Values estimated by a neural network for materials that may not exist:

## rhombohedral Th3GeO4 (R-3m, No. 166)
ML-r2SCAN results
G-modulus: 72 GPa

## tetragonal Ni(VO)2(PO4)2·4H2O (I4/m, No. 87), at 300 K
ML-r2SCAN+U results
isotope-pure lattice thermal conductivity (LTC): 4.3 W/(m·K)